Surrogate-model predictions

When orthorhombic BaAg2 (011) on cubic YPt3 (111) is calculated with ML-r2SCAN+rVV10, the separation work is 1.9 J/m².
When tetragonal TiAl3 (001) on cubic TmMg (110) is calculated with ML-r2SCAN+rVV10, the separation work is 2.7 J/m².
We ran ML-r2SCAN+rVV10 on cubic LaH2 (110) on tetragonal Sn (110) and found that its separation work is 1.4 J/m².
When TiSi2 (021) [Cmcm] on orthorhombic Sr3As4 (010) is calculated with ML-r2SCAN+rVV10 (remark: this method failed a lab check: work of separation), the separation work is 1.1 J/m².
When bct In (101) on K2NiF4-type Ba2ZrS4 (001) is calculated with ML-r2SCAN+rVV10 (remark: this method failed a lab check: work of separation), the separation work is 0.6 J/m².
We ran ML-r2SCAN+rVV10 on face-centered cubic Pt (111) on orthorhombic Y4C5 (100) and found that its separation work is 3 J/m².
We ran ML-r2SCAN+rVV10 on Cmcm NiB(110) on C2/m CuAl(001) and found that its separation work is 3.3 J/m².
We ran ML-r2SCAN+rVV10 on tetragonal BaO2 (001) on tetragonal WO3 (001) and found that its separation work is 0.4 J/m².